Crystal  Theory  Unrelaxed work of adhesion [J m⁻²]
Ti2CCl2 contact to monolayer WSe2  ML-r2SCAN+rVV10  0.29